Machine-learning estimates, not calculations

At the estimated r²SCAN+rVV10 level, GeSe(001)/Cu₃NbSe₄(100) shows a work of separation of 0.47 J/m^2.
According to estimated r²SCAN+rVV10, P4/mmm NbIr(101) on Fm-3m NaBr(110) (remark: this method failed a lab check: work of separation) has a work of separation of 0.68 J/m^2.